Properties predicted by machine learning.

With ML-r2SCAN+rVV10, we obtain for Ca<sub>4</sub>LaPa<sub>3</sub>Se<sub>8</sub> in No. 166 an unscreened Drude plasma energy of 2.40 eV.

Calculations on LaTbZn<sub>12</sub>CuNi<sub>4</sub> in No. 82 with ML-r2SCAN yield an unscreened Drude plasma energy of 3.51 eV.